{"formula": "amorphous tantalum-copper-iridium-platinum (69 at.% Ta, 18 at.% Cu, 7 at.% Ir and 6 at.% Pt)", "xc": "ML-r2SCAN", "remark": "a learned potential made the glass", "density [g/cm³]": 15.78}
{"formula": "amorphous sodium-titanium-zirconium (46 at.% Na, 30 at.% Ti and 24 at.% Zr)", "xc": "ML-r2SCAN", "remark": "a learned potential made the glass", "density [g/cm³]": 3.22}
{"formula": "amorphous Ni oxynitride with 42% N", "xc": "ML-r2SCAN+rVV10", "remark": "a learned potential made the glass", "density [g/cm³]": 6.02}
{"formula": "amorphous Ge24Sb16Se60", "xc": "ML-r2SCAN+rVV10", "remark": "a learned potential made the glass", "density [g/cm³]": 4.70}
{"formula": "amorphous Sb24Sn13Se63", "xc": "ML-r2SCAN+rVV10", "remark": "a learned potential made the glass", "density [g/cm³]": 5.21}
{"formula": "amorphous Zr69P9B11Cu11", "xc": "ML-r2SCAN", "remark": "a learned potential made the glass", "density [g/cm³]": 6.42}
{"formula": "amorphous tantalum-antimony-tellurium-selenium (12 at.% Ta, 17 at.% Sb, 26 at.% Te and 45 at.% Se)", "xc": "ML-r2SCAN+rVV10", "remark": "a learned potential made the glass", "density [g/cm³]": 5.74}
{"formula": "amorphous Y14.3Hf12.5Ta4.6Al4.3O64.3", "xc": "ML-r2SCAN+rVV10", "remark": "a learned potential made the glass", "density [g/cm³]": 7.07}